Estimated by a model fitted to DFT

{"compound": "Pna21 CdP2(100) on P42/mbc SeO2(100)", "method": "surrogate r2SCAN+rVV10", "work of separation (WoS) [J m⁻²]": 0.45}
{"compound": "Ta2B (101)–Pt3Sn (111) interface", "method": "surrogate r2SCAN+rVV10", "remark": "this method has passed no lab check, and failed one on pairs that react", "interfacial cleavage energy [J m⁻²]": 4.37}
{"compound": "KCuO2 (010) (Cmcm)/SrAgP (10-12) (P63/mmc) interface", "method": "surrogate r2SCAN+rVV10", "work of separation (WoS) [J m⁻²]": 0.89}
{"compound": "NdZn (100) (Pm-3m)/YGa2 (11-20) (P6/mmm) interface", "method": "surrogate r2SCAN+rVV10", "work of separation (WoS) [J m⁻²]": 2.29}
{"compound": "NiGe (001) (Pnma)/CrO2 (110) (P42/mnm) interface", "method": "surrogate r2SCAN+rVV10", "work of separation (WoS) [J m⁻²]": 1.68}
{"compound": "Fd-3m TiW(110) [bcc (110)] on Fd-3m LaMg2(100)", "method": "surrogate r2SCAN+rVV10", "work of separation (WoS) [J m⁻²]": 2.45}
{"compound": "Sr-ended SrHfO3 (101)–Ca (001) interface", "method": "surrogate r2SCAN+rVV10", "remark": "this method failed a lab check: a work of adhesion's change between two substrates", "interfacial cleavage energy [J m⁻²]": 0.66}
{"compound": "Bi (01-12) (R-3m)/CaPtO3 (001) (Cmcm) interface", "method": "surrogate r2SCAN+rVV10", "remark": "this method failed a lab check: work of separation", "work of separation (WoS) [J m⁻²]": 1.12}
{"compound": "VB (001) (Cmcm)/TaSi2 (0001) (P6422) interface", "method": "surrogate r2SCAN+rVV10", "work of separation (WoS) [J m⁻²]": 4.97}
{"compound": "Im-3m K(110) on Pnma YAlO3(001)", "method": "surrogate r2SCAN+rVV10", "remark": "this method failed a lab check: work of separation", "work of separation (WoS) [J m⁻²]": 0.54}
{"compound": "ZrSi (111)–Ag (001) interface", "method": "surrogate r2SCAN+rVV10", "remark": "this method has passed no lab check, and failed one on pairs that react", "interfacial cleavage energy [J m⁻²]": 2.17}
{"compound": "TiSi2 (010) (Fddd)/Ru (10-10) (P63/mmc) interface", "method": "surrogate r2SCAN+rVV10", "work of separation (WoS) [J m⁻²]": 5.28}
{"compound": "ZnTiO3 (10−14)–Zr (0001) interface", "method": "surrogate r2SCAN+rVV10", "remark": "this method failed a lab check: a work of adhesion's change between two substrates", "interfacial cleavage energy [J m⁻²]": 3.15}
{"compound": "Hf3Si2 (100) (P4/mbm)/CaMg2N2 (10-11) (P-3m1) interface", "method": "surrogate r2SCAN+rVV10", "remark": "this method failed a lab check: work of separation", "work of separation (WoS) [J m⁻²]": 2.35}
{"compound": "Ag3Sn (100) (Pmmn)/CaH2 (011) (Pnma) interface", "method": "surrogate r2SCAN+rVV10", "remark": "this method failed a lab check: work of separation", "work of separation (WoS) [J m⁻²]": 0.84}
{"compound": "Pmc21 ScAlN2(010) [wurtzite (10-10)] on P4mm BaTiO3(110)", "method": "surrogate r2SCAN+rVV10", "work of separation (WoS) [J m⁻²]": 1.69}
{"compound": "Gd2BiO2 (001) (I4/mmm)/Cu2ZnSiTe4 (001) (I-42m) interface", "method": "surrogate r2SCAN+rVV10", "remark": "this method failed a lab check: work of separation", "work of separation (WoS) [J m⁻²]": 2.08}
{"compound": "Fd-3m ScNi2(100) on Fm-3m ZrN(100)", "method": "surrogate r2SCAN+rVV10", "work of separation (WoS) [J m⁻²]": 2.58}
{"compound": "Nb2Se3 (10-1) (P21/m)/Rb2O (100) (Fm-3m) interface", "method": "surrogate r2SCAN+rVV10", "remark": "this method failed a lab check: work of separation", "work of separation (WoS) [J m⁻²]": 0.46}
{"compound": "Al3Sc(111) on Ta-ended Ta2AlC(0001) (211 MAX structure)", "method": "surrogate r2SCAN+rVV10", "remark": "this method has passed no lab check, and failed one on pairs that react", "interfacial cleavage energy [J m⁻²]": 3.94}
{"compound": "Nb (111) (Im-3m)/Co (0001) (P63/mmc) interface", "method": "surrogate r2SCAN+rVV10", "work of separation (WoS) [J m⁻²]": 4.07}
{"compound": "Ccce AuSn4(110) on Fm-3m KBr(100)", "method": "surrogate r2SCAN+rVV10", "remark": "this method failed a lab check: work of separation", "work of separation (WoS) [J m⁻²]": 0.25}
{"compound": "SrMoO4 (001) (I41/a)/In2S3 (001) (I41/amd) interface", "method": "surrogate r2SCAN+rVV10", "work of separation (WoS) [J m⁻²]": 0.67}
{"compound": "Sc3InN (110) (Pm-3m)/Zn2SnO4 (100) (Imma) [spinel (110)] interface", "method": "surrogate r2SCAN+rVV10", "remark": "this method failed a lab check: work of separation", "work of separation (WoS) [J m⁻²]": 3.66}